Ca₂Pt₄In₃Mn (P-4m2) was studied in ML-DFT-r2SCAN, where its bulk modulus B_0 equals 98 GPa.
Hf5Mn7Al4 (R3m) was studied in ML-DFT-PBEsol, where its bulk modulus B_0 equals 169 GPa.
Y₃BeScS₇ (I4/m) was studied in ML-DFT-r2SCAN, where its bulk modulus B_0 equals 73 GPa.
Sc₃Ru₄In (R-3m) was studied in ML-DFT-r2SCAN, where its bulk modulus B_0 equals 160 GPa.
Within ML-r2SCAN+rVV10, Sr₄ThTe₄Se₂ (Cmmm) is found to have a bulk modulus B_0 of 38.6 GPa.
Sc₂MoSi₂ (P4/mbm) was studied in ML-DFT-r2SCAN, where its bulk modulus B_0 equals 132 GPa.
Within ML-DFT-r2SCAN, BaZrCoP₄ (P-42m) is found to have a bulk modulus B_0 of 78 GPa.
NaSnY₂ (R-3m) was studied in ML-r2SCAN+rVV10, where its bulk modulus B_0 equals 35.7 GPa.